Machine-learning estimates, not calculations

anatase (titania), S_{O}–P_{Ti} / ML-HSE06 hybrid DFT (remark: shallow levels aren't counted) / transition level above valence band (+5/+3): 1.99 eV
β-Si3N4 [P63/m], Si on N's site next to Zn on Si's site / estimated HSE06 hybrid DFT (remark: shallow levels aren't counted) / transition level above valence band (0/-1): 2.74 eV
3C-silicon carbide, S_{C}–S_{C} / ML-HSE06 hybrid DFT / binding energy (positive if they attract) (S_C(+2) + S_C(+2) + e⁻ → S_C–S_C(+3)): -1.3 eV
cubic yttria [Ia-3], Fe_{i}–K_{Y} / ML-predicted HSE06 hybrid DFT / binding energy (positive if they attract) (K_Y(-2) + Fe_i(+1) → K_Y–Fe_i(-1)): 0.92 eV
cubic diamond (carbon), N_{i}–C_{i} / surrogate HSE06 hybrid DFT / binding energy (positive if they attract) (C_i(0) + N_i(+1) → C_i–N_i(+1)): 5.06 eV
c-indium(III) oxide, Zn_{In}–Li_{In} / estimated HSE06 hybrid DFT (remark: shallow levels aren't counted) / transition level below conduction band (-1/-2): 0.82 eV
calcium fluoride [Fm-3m], Zr_{Ca}–Sb_{Ca} / estimated HSE06 hybrid DFT (remark: shallow levels aren't counted) / transition level above valence band (-1/-2): 8.54 eV
gallium(III) nitride, Ti_{Ga}–Ge_{Ga} / ML-estimated HSE06 hybrid DFT / binding energy (positive if they attract) (Ge_Ga(+1) + Ti_Ga(+1) → Ge_Ga–Ti_Ga(+2)): -0.44 eV